Values estimated by a neural network for real and hypothetical materials (not first-principles results)

| Formula | Functional | Remark | Electron barrier [eV] |
|---|---|---|---|
| half-Heusler YPtSb (110) covered by orthorhombic PtGe2 (110) | ML-r2SCAN+rVV10 with HSE06 band edges | this method failed a lab check | 0.75 |
| cubic RuSi (100) covered by tetragonal TiH2 (101) | ML-r2SCAN+rVV10 with HSE06 band edges | this method failed a lab check | 0.40 |
| trigonal MgI2 (0001) covered by bcc Cr (110) | ML-r2SCAN+rVV10 with HSE06 band edges | this method failed a lab check | 0.75 |
| tetragonal AlInAs2 (100) [zincblende (110)] covered by orthorhombic Nb2B3 (010) | ML-r2SCAN+rVV10 with HSE06 band edges | this method failed a lab check | 0.71 |
| cubic GaSb (111)B covered by hexagonal Ti (10-10), fit 2 | ML-r2SCAN+rVV10 with HSE06 band edges | this method failed a lab check | 0.58 |
| monoclinic ZrO2 (11-1) covered by delafossite PtCoO2 (0001) | ML-r2SCAN+rVV10 with HSE06 band edges | this method failed a lab check | 2.02 |
| cubic KBr (100) covered by cubic LuS (100) | ML-r2SCAN+rVV10 with HSE06 band edges | this method failed a lab check | 0.32 |
| Fd-3m LaMg2(111) on I4/mcm TlSe(110) | ML-r2SCAN+rVV10 with HSE06 band edges | this method failed a lab check | 0.02 |
| tetragonal AgAlSe2 (101) covered by hexagonal Ru (10-10) | ML-r2SCAN+rVV10 with HSE06 band edges | this method failed a lab check | 0.94 |
| cubic KCl (100) covered by cubic YZn (100) | ML-r2SCAN+rVV10 with HSE06 band edges | this method failed a lab check | 1.12 |
| rhombohedral CdCl2 (0001) covered by fcc Pb (111), fit 2 | ML-r2SCAN+rVV10 with HSE06 band edges | this method failed a lab check | 0.15 |
| orthorhombic KCuO2 (010) covered by fcc Au (110) | ML-r2SCAN+rVV10 with HSE06 band edges | this method failed a lab check | 1.24 |
| rock-salt LiI (111) covered by hexagonal C (0001) | ML-r2SCAN+rVV10 with HSE06 band edges | this method failed a lab check | 3.81 |
| P4/mmm FePt(101) on Fm-3m CaF2(111) | ML-r2SCAN+rVV10 with HSE06 band edges | this method failed a lab check | 3.57 |
| α-B6O (10-11) covered by cubic LaMg2 (111), fit 2 | ML-r2SCAN+rVV10 with HSE06 band edges | this method failed a lab check | 0.94 |
| trigonal AlPO4 (10-10) covered by cubic Ca (110) | ML-r2SCAN+rVV10 with HSE06 band edges | this method failed a lab check | 0.82 |
| orthorhombic InGaN2 (010) [wurtzite (10-10)] covered by NaCl-type ThGe (100) | ML-r2SCAN+rVV10 with HSE06 band edges | this method failed a lab check | 0.01 |
| SiO2 (101) (P43212) covered by cubic YMg (110), fit 2 | ML-r2SCAN+rVV10 with HSE06 band edges | this method failed a lab check | 2.13 |
| cubic Si (111) covered by fluorite-type PtIn2 (110) | ML-r2SCAN+rVV10 with HSE06 band edges | this method failed a lab check | 0.71 |
| tetragonal MgF2 (101) covered by hexagonal Pd2Si (10-10) | ML-r2SCAN+rVV10 with HSE06 band edges | this method failed a lab check | 3.32 |
| hexagonal CuScO2 (10-10) covered by trigonal Sb2Te (0001) | ML-r2SCAN+rVV10 with HSE06 band edges | this method failed a lab check | 2.14 |
| tetragonal Cu2WS4 (001) covered by hexagonal Co (0001) | ML-r2SCAN+rVV10 with HSE06 band edges | this method failed a lab check | 0.71 |
| spinel Mg2GeO4 (110) covered by hexagonal Mg (10-11) | ML-r2SCAN+rVV10 with HSE06 band edges | this method failed a lab check | 1.03 |
| rock-salt MgO (100) covered by hexagonal Ni3N (0001) | ML-r2SCAN+rVV10 with HSE06 band edges | this method failed a lab check | 3.31 |
| orthorhombic FeP2 (101) covered by TaN (10-11) (P-6m2) | ML-r2SCAN+rVV10 with HSE06 band edges | this method failed a lab check | 0.69 |
| hexagonal MoS2 (0001) covered by hexagonal Ho (0001) | ML-r2SCAN+rVV10 with HSE06 band edges | this method failed a lab check; 4f levels left out | 0.54 |
| cubic FeS2 (100) covered by tetragonal V3B2 (100) | ML-r2SCAN+rVV10 with HSE06 band edges | this method failed a lab check | 0.39 |
| monoclinic Ta2O5 (111) covered by bcc Nb (100) | ML-r2SCAN+rVV10 with HSE06 band edges | this method failed a lab check | 0.52 |
| tetragonal LaCuOS (001) covered by hexagonal TiSe (10-10) | ML-r2SCAN+rVV10 with HSE06 band edges | this method failed a lab check | 1.97 |
| rhombohedral LiTaO3 (11-20) covered by cubic HoTl (111) | ML-r2SCAN+rVV10 with HSE06 band edges | this method failed a lab check; 4f levels left out | 0.46 |
| P63/mmc NbSe2(0001) on P42/mnm GeO2(101) | ML-r2SCAN+rVV10 with HSE06 band edges | this method failed a lab check | 1.23 |
| orthorhombic ScAlO3 (100) covered by cubic NdB6 (111) | ML-r2SCAN+rVV10 with HSE06 band edges | this method failed a lab check; 4f levels left out | 2.07 |